Surrogate-model predictions

{"compound": "cubic BeS(100) grown on cubic BaSe(100)", "method": "ML-estimated r2SCAN+rVV10", "ideal work of separation [J/m²]": 1.41}
{"compound": "L10 NbIr(101) grown on 1T'-MoTe₂(001)", "method": "ML-estimated r2SCAN+rVV10", "ideal work of separation [J/m²]": 1.51}
{"compound": "I4/mcm KN3(001) on Fm-3m NaCl(100)", "method": "ML-estimated r2SCAN+rVV10", "ideal work of separation [J/m²]": 0.27}
{"compound": "cubic VH₂(110) grown on L10 NbIr(110)", "method": "ML-estimated r2SCAN+rVV10", "ideal work of separation [J/m²]": 4.31}
{"compound": "Pmmn CuTe(001) on I4/mmm Ba2PbO4(001)", "method": "ML-estimated r2SCAN+rVV10", "remark": "this method failed a lab check: work of separation", "ideal work of separation [J/m²]": 0.35}
{"compound": "P21/c Pb2O3(100) on Pcca BiGaO3(001)", "method": "ML-estimated r2SCAN+rVV10", "ideal work of separation [J/m²]": 0.67}
{"compound": "tetragonal YSi₂(101) grown on trigonal CaI₂(0001)", "method": "ML-estimated r2SCAN+rVV10", "remark": "this method failed a lab check: work of separation", "ideal work of separation [J/m²]": 0.35}
{"compound": "tetragonal FeNi(100) grown on tetragonal Mo₃B₂(201)", "method": "ML-estimated r2SCAN+rVV10", "ideal work of separation [J/m²]": 4.48}
{"compound": "Fm-3m Cu(111) on P3121 GeO2(01-11)", "method": "ML-estimated r2SCAN+rVV10", "remark": "this method failed a lab check: work of separation", "ideal work of separation [J/m²]": 2.01}
{"compound": "F-43m BeSe(110) on Fd-3m Gd2Sn2O7(110)", "method": "ML-estimated r2SCAN+rVV10", "ideal work of separation [J/m²]": 1.04}
{"compound": "Pt(001) deposited on wurtzite-structured BeO(101̄0)", "method": "ML-estimated r2SCAN+rVV10", "remark": "this method failed a lab check: a work of adhesion's change between two substrates", "ideal work of separation [J/m²]": 0.86}
{"compound": "Pd(001) deposited on anti-CdI2-structured Ta₂C(011̄2)", "method": "ML-estimated r2SCAN+rVV10", "remark": "this method has passed no lab check, and failed one on pairs that react", "ideal work of separation [J/m²]": 4.48}
{"compound": "P63/mmc Cr2AlC(0001) on I41/amd TiO2(101)", "method": "ML-estimated r2SCAN+rVV10", "remark": "this method failed a lab check: work of separation", "ideal work of separation [J/m²]": 2.28}
{"compound": "I4/m Ti5Te4(100) on Fm-3m Ag(111)", "method": "ML-estimated r2SCAN+rVV10", "ideal work of separation [J/m²]": 0.71}
{"compound": "tetragonal SrGa₄(103) grown on orthorhombic VB(111)", "method": "ML-estimated r2SCAN+rVV10", "ideal work of separation [J/m²]": 2.43}
{"compound": "C40 NbGe₂(101̄0) grown on cubic FeCo(110)", "method": "ML-estimated r2SCAN+rVV10", "ideal work of separation [J/m²]": 3.52}
{"compound": "Ba(110) deposited on Ga₂O₃(100) (β-gallia type)", "method": "ML-estimated r2SCAN+rVV10", "remark": "this method failed a lab check: a work of adhesion's change between two substrates", "ideal work of separation [J/m²]": 1.21}
{"compound": "Sb(0001) deposited on rock salt-structured LiF(001)", "method": "ML-estimated r2SCAN+rVV10", "remark": "this method failed a lab check: a work of adhesion's change between two substrates", "ideal work of separation [J/m²]": 0.24}
{"compound": "Be(0001) deposited on TaN-terminated ε-Fe2N-structured Ta₂N(112̄1)", "method": "ML-estimated r2SCAN+rVV10", "remark": "this method has passed no lab check, and failed one on pairs that react", "ideal work of separation [J/m²]": 3.67}
{"compound": "Fm-3m YH2(110) on P4/nmm TaMoN(001)", "method": "ML-estimated r2SCAN+rVV10", "ideal work of separation [J/m²]": 1.7}
{"compound": "Ni(111) deposited on B-terminated aluminium diboride-structured NbB₂(0001)", "method": "ML-estimated r2SCAN+rVV10", "remark": "this method has passed no lab check, and failed one on pairs that react", "ideal work of separation [J/m²]": 4.73}
{"compound": "tetragonal BAsO₄(100) grown on cubic SrTe(100)", "method": "ML-estimated r2SCAN+rVV10", "ideal work of separation [J/m²]": 0.43}
{"compound": "CsCl-type SmRh(100) grown on orthorhombic antiperovskite Sr₃SiO(100)", "method": "ML-estimated r2SCAN+rVV10", "remark": "this method failed a lab check: work of separation", "ideal work of separation [J/m²]": 1.82}
{"compound": "Pd(111) deposited on aluminium diboride-structured MgB₂(101̄1)", "method": "ML-estimated r2SCAN+rVV10", "remark": "this method has passed no lab check, and failed one on pairs that react", "ideal work of separation [J/m²]": 3.84}